Machine-learning estimates, not calculations

Formula & Space group & Case & Method & Migration barrier [eV] \\
\hline
C & Fd-3m & Mo interstitial migration, diamond-cubic, singly positive & estimated HSE06 & 3.02 \\
Ga1 P1 & F-43m & vacancy-assisted diffusion of substitutional Zr on Ga sites, zinc-blende, doubly negative & surrogate HSE06 & 2.17 \\
SiC & F-43m & F migration by the interstitial mechanism, 3C, charge +1 & estimated r2SCAN & 2.24 \\
La2 O3 & P-3m1 & Sc interstitial migration, hexagonal, triply positive & surrogate r2SCAN & 1.35 \\
O2 Zr1 & P21/c & Zn interstitial migration, monoclinic, doubly positive & ML-predicted r2SCAN & 2.15 \\
Hf1 O2 & Pca21 & vacancy-assisted diffusion of substitutional N on O sites, polar orthorhombic, singly negative & surrogate HSE06 & 3.04 \\
Al1 As1 & F-43m & Ta interstitial migration, zinc-blende, singly positive & ML-predicted r2SCAN & 1.77 \\
Si & Fd-3m & vacancy-assisted diffusion of substitutional Ni on Si sites, diamond-cubic, net charge 0 & estimated r2SCAN & 1.28 \\
Ga1 N1 & P63mc & vacancy-assisted diffusion of substitutional Sr on Ga sites, wurtzite, net charge -4 & ML-r2SCAN & 2.51 \\
As1 Ga1 & F-43m & Hf interstitial migration, zinc-blende, net charge +4 & ML-predicted r2SCAN & 2.18 \\